Machine-learning estimates, not calculations

ferroelectric orthorhombic HfO2, Na in place of one Hf atom paired with a Be interstitial | ML-predicted HSE06 | Fermi-level-dependent binding energy at the host's own trapped hole's level 0.22 eV
4H-SiC (P63mc), F on C's site next to O on C's site | estimated HSE06 | binding energy for F_C(+1) + O_C(+1) → F_C–O_C(+2) 0.57 eV